Calculated results with some random noise added

Q: What does approximate HSE06 hybrid DFT give for B on Si's site next to Ge on Si's site in α-quartz SiO2 (P3221)?
A: The E_b (B(Si)^{×} + Ge(Si)^{×} -> (B(Si)–Ge(Si))^{×}, positive = bound) is 0.43 eV.

Q: What does approximate HSE06 hybrid DFT give for a hydrogen interstitial defect paired with a hydrogen interstitial defect in Si-I?
A: The E_b (H(i)′ + H(i)^{•} -> (H(i)–H(i))^{×}, positive = bound) is 2.25 eV.

Task: estimate the approximate HSE06 hybrid DFT result for Cd on Ga's site next to interstitial Be in wurtzite GaN (P63mc).
Answer: E_b (n-type limit, E_F = E_c, positive = bound) 1.57 eV

Q: What does approximate HSE06 hybrid DFT give for a strontium dopant on a hafnium site paired with a carbon dopant on an oxygen site in monoclinic HfO2 (P2_1/c)?
A: The E_b (C(O)′′ + Sr(Hf)′′ -> (C(O)–Sr(Hf))′′′′, positive = bound) is -1.9 eV.

Q: What does approximate HSE06 hybrid DFT give for F on O's site next to Y on Al's site in alpha-Al2O3 (R-3c)?
A: The E_b (E_F = E_v + E_g/2, positive = bound) is 0.36 eV.

Task: estimate the approximate HSE06 hybrid DFT result for an aluminum dopant on a zirconium site paired with an aluminum dopant on a zirconium site in baddeleyite (ZrO2).
Answer: E_b (E_F = E_v + E_g/2, positive = bound) -0.01 eV

Q: What does approximate HSE06 hybrid DFT give for In on Ga's site next to Si on Ga's site in beta-Ga2O3 (C2/m)?
A: The E_b (In(Ga)^{×} + Si(Ga)^{•} -> (In(Ga)–Si(Ga))^{•}, positive = bound) is -0.25 eV.

Task: estimate the approximate HSE06 hybrid DFT result for a phosphorus dopant on a silicon site paired with a phosphorus dopant on a carbon site in 4H-SiC.
Answer: E_b (neutral pair from neutral constituents, positive = bound) 0.75 eV

Q: What does approximate HSE06 hybrid DFT give for a nitrogen dopant on an oxygen site paired with a lanthanum dopant on a zirconium site in ordered Hf0.5Zr0.5O2 (Pc) (long-range-ordered alloy)?
A: The E_b (La(Zr)′ + N(O)′ -> (La(Zr)–N(O))′′, positive = bound) is -0.71 eV.

Q: What does approximate HSE06 hybrid DFT give for Be on Ga's site next to a vacancy of Ga in zinc-blende GaAs (F-43m) (remark: Be_Ga–v_Ga can rearrange into a lower defect; v_Ga can rearrange into a lower defect)?
A: The E_b (Be(Ga)′ + V(Ga)′′′ -> (Be(Ga)–V(Ga))′′′′, positive = bound) is -0.89 eV.